* NaTi2Ni2H12N4Cl13 (P-1): ML-r2SCAN+U+rVV10 Debye temperature of the mean phonon frequency 1404 K